Approximate values from a learned model

Formula & Symmetry & Functional & Result \\
\hline
koettigite (Zn$_{3}$(AsO$_{4}$)$_{2}$·8H$_{2}$O) & - & ML-r2SCAN+rVV10 & hole mass 7.6 m_e \\
strontium zinc oxide (SrZnO$_{2}$) & P4/mmm, no. 123 & ML-r2SCAN+U & hole mass 0.92 m_e \\
lanthanum cobalt indium oxide (LaCoInO$_{5}$) & P2$_{1}$/c, no. 14 & ML-r2SCAN+U & hole mass 5.0 m_e \\
potassium sodium silver bromide (KNaAgBr$_{3}$) & P2$_{1}$/m, no. 11 & ML-r2SCAN+rVV10 & hole mass 2.90 m_e \\
SrLa$_{7}$Ag$_{7}$Se$_{7}$O$_{9}$ & P3m1, no. 156 & ML-DFT-r2SCAN & hole mass 1.22 m_e \\
USbSe$_{4}$ & C2/m, no. 12 & ML-r2SCAN+rVV10 & hole mass 0.94 m_e \\
Cu2HgGeHfS3 & Cm & ML-HSE06 with spin-orbit coupling where it matters, averaged at 300 K, over all directions & mean hole mass in HSE06 0.64 mₑ \\
TmTh2Pt2AgSn3 & P3m1 & ML-DFT-r2SCAN & hole mass 0.46 m_e \\